Estimated by a model fitted to DFT

Q: What does ML-estimated r2SCAN+rVV10 give for Fd-3m YNi2(110) on Pm-3m VTc(110)?
A: The separation work is 4.41 J/m^2.

Task: estimate the ML-estimated r2SCAN+rVV10 result for the baddeleyite-type HfO$_2$(001)/Cu(111) interface (remark: this method failed a lab check: a work of adhesion's change between two substrates).
Answer: ideal work of separation (W$_{sep}$) 1.07 J/m^2